A fitted model's guesses for possibly hypothetical materials (not simulated directly).

- Sc2AgSi2 (space group P4/mbm): ML-r²SCAN intrinsic resistivity at 300 K 36 uOhm cm
- RuAu3C2N6 (space group Amm2): ML-r²SCAN intrinsic resistivity at 300 K 44 uOhm cm
- TiV2Mn2 (space group I4/mmm): ML-GGA-PBEsol intrinsic resistivity at 300 K 18 uOhm cm
- Y5Rh2Pd (space group P4/m): ML-GGA-PBEsol intrinsic resistivity at 300 K 94 uOhm cm
- NbMgIn (space group P-62m): ML-GGA-PBEsol intrinsic resistivity at 300 K 53 uOhm cm
- Mn2Ir3PdAu (space group Cmmm): ML-r²SCAN intrinsic resistivity at 300 K 26 uOhm cm
- K2Fe2Au (space group Immm): ML-r²SCAN intrinsic resistivity at 300 K 47 uOhm cm
- ZnPt (space group Cmcm): ML-PBEsol+SOC intrinsic resistivity at 300 K 6 uOhm cm
- Hf6CN (space group P-31c): ML-r²SCAN intrinsic resistivity at 300 K 152 uOhm cm
- LaIr2GeO (space group I4mm): ML-r²SCAN intrinsic resistivity at 300 K 26 uOhm cm
- Ta9Be (space group Cmmm): ML-GGA-PBEsol intrinsic resistivity at 300 K 29 uOhm cm
- Ge8Pd21Pt3 (space group Cm): ML-GGA-PBEsol intrinsic resistivity at 300 K 40 uOhm cm